| formula | symmetry | functional | r²SCAN bandgap excluding SOC [eV] |
|---|---|---|---|
| SrBiTaO6 | P-31c | ML-r²SCAN | 2.24 |
| Ra5As2OS | Cmc21 | ML-r²SCAN | 0.84 |
| K4HF3 | Pm-3m | ML-r²SCAN | 4.82 |
| C12H14IrO3Si | P-1 | ML-r²SCAN | 2.31 |